At the ML-hybrid DFT (HSE06) level, the (101) surface of MgIn2SnP4 in I-42m (from the bulk band edges) shows a CBM depth below vacuum of 3.58 eV.

At the ML-r2SCAN+U level, InMoO3 in C2/c shows a density-of-states mass md* for holes of 7.7 m0.

According to ML-r2SCAN with HSE06 band edges, the point defect H(O) in Na₂SO₃ (sodium sulfite) in P2₁/c (under the most favorable growth conditions for the defect) (remark: further charges may be stable) has an E_form at the VBM (q = -1) of 5.65 eV.

According to ML-DFT (r2SCAN), AgInMo₂O₈ (silver indium molybdate) in C2/c has a cohesive energy (E_coh) of 5.10 eV/atom.

According to ML-DFT (r2SCAN), Bi₂TeSe₂ in R3m (at 300 kelvin) has a constant-volume heat capacity of 1.29 MJ/(m³ K).

At the ML-r2SCAN+rVV10 shifted to the HSE06 gap level, Cs₃SbBr₃Cl₃ in Pbcn shows an estimated offset of the absorption onset above the band gap of 0.054 eV.

According to ML-DFT (r2SCAN), ScZnCa in P63mc has an imaginary part of the dielectric function at 633 nm of 12.3.

According to ML-r2SCAN+rVV10, Rb₂PrCl₅ in Pnma (remark: 4f levels left out) has an estimated logarithmic volume derivative of the minimum direct bandgap of 0.64 eV.

According to ML-DFT (r2SCAN), Mg₁₄HfSb in Amm2 has a net magnetic moment μ of 0.001 μ_B/atom.

At the ML-HSE06 + spin-orbit coupling level, a HgₓZn₁₋ₓS (x = 0.375)/Al₀.₆₂₅Ga₀.₃₇₅As₀.₆₂₅P₀.₃₇₅ heterostructure, coherently strained to (110)-oriented GaAs₀.₇₅Sb₀.₂₅ shows an estimated band gap Eg of Al₀.₆₂₅Ga₀.₃₇₅As₀.₆₂₅P₀.₃₇₅ of 1.83 eV.

According to ML-DFT (r2SCAN), Ni₂Bi₆Cu₃ in P1̄ has a net magnetization of 0.017 T.

At the ML-DFT (r2SCAN) level, amorphous Co–As–P (77 at.% Co, 18 at.% As and 5 at.% P) (remark: a learned potential made the glass) shows an average distance between bonded atoms of 2.507 angstrom.

According to ML-DFT (r2SCAN), Co₆Rh in P6₃/m has a maximum local magnetic moment of 2.01 μ_B.

According to ML-r2SCAN+rVV10, TiMnTl2Ge4 in P4/mmm has a DOS at EF of 0.479 per eV per atom.

At the ML-DFT (r2SCAN) level, HfTa₂N₄ in C2/m shows a maximum plasma energy ħω_p of 4.75 eV.

At the ML-DFT (r2SCAN) level, GaBAs₂ in I4̄2d shows a largest longitudinal component of the piezoelectric stress tensor in any direction of 0.25 C m⁻².

At the ML-DFT (r2SCAN) level, TiSiSe in P4/nmm shows a density of 4.92 g/cm³.

According to ML-DFT (r2SCAN), MnAl₁₄SnSb₁₆ in I4̄2m has an energy of the lowest non-ferromagnetic order relative to the ferromagnetic state of -2 meV per magnetic atom.

At the ML-r2SCAN+U level, KFe₆(As₃O₁₀)(As₂O₇)₂ in P2₁/m shows a largest sphere-integrated spin magnetic moment of 3.76 μ_B.

According to ML-r2SCAN+rVV10 and r2SCAN, ordered Bi₂Te₂Se₀.₇₅S₀.₂₅ in R3m has a thin-film piezo coefficient e31f (max.) of 0.336 C m⁻².

At the ML-DFT (r2SCAN) level, HfGa₈ in I4/mmm shows a DOS at EF of 0.416 per eV per atom.

At the ML-DFT (r2SCAN) level, ZnGa₂SiN₄ in P4₂/m shows a highest long-wavelength LO phonon frequency ωLO of 921 cm^-1.

According to ML-DFT (r2SCAN), Ca₄Ge₂Al in R3̄m has an average sound speed v_avg of 3.29 km s⁻¹.

At the ML-r2SCAN+U level, Na3NiF6 in P21/c shows an energy difference from the first conduction band to the next with the same spin of 0.00 eV.